A fitted model's guesses for materials that may not exist.

| Crystal | Method | Interface energy [J/m²] |
|---|---|---|
| O-terminated diamond (001)/ZrPd3 interface | ML-DFT (r2SCAN) | -2.27 |
| TiAl3 on AlN(10-10) | ML-DFT (r2SCAN) | 2.09 |
| Er3Si5 on GaN(10-10) | ML-DFT (r2SCAN) | 0.12 |
| InGaAs2 (001)/Hf2Au interface | ML-DFT (r2SCAN) | 0.15 |
| c-BN (110)/ditungsten boride interface | ML-DFT (r2SCAN) | 4.50 |
| indium arsenide (001)/zinc interface | ML-DFT (r2SCAN) | 0.55 |
| silicon (001)/vanadium monoboride interface, with interfacial Se | ML-DFT (r2SCAN) | 1.94 |
| YSe on AlGaAs2(001) | ML-DFT (r2SCAN) | -0.08 |